Crystal, Symmetry, Theory, Largest harvesting figure [GPa]
CuScGaO4, P21, ML-r²SCAN+U and HSE06, 0.64
CaCu2F10, No. 7, ML-r²SCAN+U and HSE06, 0.55